Estimated by a model fitted to DFT

Within surrogate HSE06, Nb_Ca + V_Ca complex in the -1 charge state in CaF2 (Fm-3m) (fluorite-type) is found to have a migration enthalpy of 2.57 eV. The O_i-O_i pair in 2H-MoS2 (P63/mmc) was studied in estimated HSE06, where its pair binding energy for a Fermi level at the conduction band's bottom equals 0.34 eV.